## Tm4Ru3Zn (space group No. 229)
ML-r²SCAN results
formation energy per atom: -0.49 eV atom⁻¹

## CuMnFeO4 (space group No. 91), migration of the manganese interstitial, ion charge: 1, path: the easiest
ML-r2SCAN+U on a learned potential's paths results
diffusion barrier: 0.70 eV

## ScNiPtGa(0001) surface (space group No. 187)
ML-RPBE results
DFT (RPBE) adsorption energy for O*: -1.39 eV

## Zr5P10O28F14 (space group No. 12)
ML-r2SCAN and r2SCAN+rVV10 results
electronic contribution to the dielectric constant: 2.41